Machine-learning estimates, not calculations

With ML-r²SCAN+rVV10, we obtain for a film of orthorhombic TaNi3(010) on orthorhombic YSi(001) a work of separation W_sep of 3.49 J/m2.